{"formula": "orthorhombic ZrW₅Mo₆", "sg": "Immm", "xc": "ML-r2SCAN", "interband ε2 (1 eV)": 37.0}
{"formula": "orthorhombic Nb₅B₂", "sg": "Cmmm", "xc": "ML-r2SCAN", "interband ε2 (1.25 eV)": 35.3}
{"formula": "LaHf3Ta2Bi2O5", "sg": "Pm-3m", "xc": "ML-r2SCAN", "cohesive energy with spin-orbit coupling [eV/atom]": 6.44}
{"formula": "tetragonal FeIrPdPt", "sg": "P4mm", "xc": "ML-r2SCAN", "formation energy with spin-orbit coupling [eV/atom]": -0.13}
{"formula": "orthorhombic Ca₇La₇MgAl₇O₂₉", "sg": "Ccc2", "xc": "ML-r2SCAN+SOC", "valence spin splitting [meV]": 0.03}
{"formula": "Rb2NaInF6", "sg": "Fm-3m", "xc": "ML-HSE06", "birefringence": 0.000}
{"formula": "cubic FePtGaGe", "sg": "F4̄3m", "xc": "ML-r2SCAN", "interband ε2 (0.5 eV)": 53}
{"formula": "Ca3Ru4Zn4", "sg": "I-43m", "xc": "ML-r2SCAN", "interband ε2 (2 eV)": 16.3}
{"formula": "trigonal KAgPbF₆", "sg": "P312", "xc": "ML-r2SCAN+rVV10 shifted to the HSE06 gap", "efficiency of an ideal solar cell 0.5 μm thick by direct absorption [%]": 2.6}
{"formula": "Ca2FeTeMoO14", "sg": "C2/m", "xc": "ML-r2SCAN+U", "Curie Weiss temperature [K]": -20}
{"formula": "rhombohedral Be₃Al₂S₆", "sg": "R3", "xc": "ML-r2SCAN", "highest longitudinal phonon frequency at gamma [cm-1]": 652}
{"formula": "hexagonal Sr₃AgGeP₂Pt₄", "sg": "P6̄m2", "xc": "ML-r2SCAN", "remark": "probably metallic, and in good metals electrons carry most of the heat", "minimum lattice thermal conductivity [W/(m K)]": 0.566}
{"formula": "HfIrPdAl", "sg": "F-43m", "xc": "ML-r2SCAN", "absorption of a small sphere in water (700 to 1350 nm) [μm²/μm³]": 7.65}
{"formula": "R-3m Bi2Te2Se(0001) on Fm-3m PbTe(111)", "xc": "ML-r2SCAN+rVV10 with HSE06 band edges", "conduction offset (film less substrate) [eV]": -1.08}
{"formula": "tetragonal ordered CdTe₀.₂Se₀.₈", "sg": "I4̄m2", "case": "(001)-oriented surface", "xc": "ML-r2SCAN", "tensile surface stress averaged over directions [N/m]": 0.11}
{"formula": "monoclinic La₈Bi₃SnTe₄", "sg": "P2/m", "xc": "ML-r2SCAN+rVV10", "states at Fermi level with spin-orbit coupling [per eV per atom]": 0.396}